Estimates for ideal, clean interfaces

Compound, Method, Remark, Work of separation [J/m²]
cubic AlP(111)B covered by trigonal TiTe2(0001), surrogate r2SCAN+rVV10, this method failed a lab check: work of separation, 0.24
F-43m BeTe(111)B on P-3m1 ThCu2P2(0001), surrogate r2SCAN+rVV10, -, 1.07
R-3m Bi(01-12) on P63/mmc C(0001), surrogate r2SCAN+rVV10, -, 0.29
tetragonal SnO2(110) covered by tetragonal Ca4Bi2O(001), surrogate r2SCAN+rVV10, -, 1.25
CuPd(110) on a ζ-Fe2N-structured V2C(111) substrate, surrogate r2SCAN+rVV10, "this method has passed no lab check, and failed one on pairs that react", 3.54
hexagonal VP(10-10) covered by tetragonal NbRu(101), surrogate r2SCAN+rVV10, -, 3.8
tetragonal CdGeAs2(101) covered by cubic GaSb(110), surrogate r2SCAN+rVV10, -, 0.69
cubic Ni(100) covered by cubic Nb3Al2C(110), surrogate r2SCAN+rVV10, -, 4.35
hexagonal CdSe(0001)A covered by cubic NiAl(110), surrogate r2SCAN+rVV10, this method failed a lab check: work of separation, 1.06
cubic GeTe(100) covered by cubic TiPtGe(100), surrogate r2SCAN+rVV10, -, 1.89
tetragonal Ta3B2(110) covered by orthorhombic CaAg(010), surrogate r2SCAN+rVV10, -, 2.21
Fm-3m Ni(110) on I4/mmm NbGa3(112), surrogate r2SCAN+rVV10, -, 4.13
rhombohedral RbHoO2(10-14) covered by trigonal SiTe2(10-10), surrogate r2SCAN+rVV10, this method failed a lab check: work of separation, 0.34
hexagonal MgMoN2(0001) covered by tetragonal TiAl(101), surrogate r2SCAN+rVV10, this method failed a lab check: work of separation, 2.16
C2/m Ni3Sn4(100) on I-42d MgGeP2(001), surrogate r2SCAN+rVV10, this method failed a lab check: work of separation, 2
P63/mcm Sc5Si3(0001) on Im-3m Li(111), surrogate r2SCAN+rVV10, -, 1.84
rhombohedral NaErS2(10-14) covered by orthorhombic FeB(210), surrogate r2SCAN+rVV10, this method failed a lab check: work of separation, 1.19
tetragonal GeO2(100) covered by W(110) (Im-3m), surrogate r2SCAN+rVV10, this method failed a lab check: work of separation, 2.97
Cmcm YSi(010) on Pm-3m YPd3(110), surrogate r2SCAN+rVV10, -, 3.57
trigonal Ti2O(0001) covered by orthorhombic ZrSi(010), surrogate r2SCAN+rVV10, -, 4.39
Fd-3m LuRh2(100) on P-62m TaN(10-11), surrogate r2SCAN+rVV10, -, 3.43
trigonal Ge2As2Te5(0001) covered by cubic Ti3InN(100), surrogate r2SCAN+rVV10, this method failed a lab check: work of separation, 1.97
rhombohedral ZnSnF6(01-12) covered by hexagonal Tc(10-11), surrogate r2SCAN+rVV10, this method failed a lab check: work of separation, 0.85
cubic Cu(100) covered by monoclinic TaSb2(10-1), surrogate r2SCAN+rVV10, -, 1.74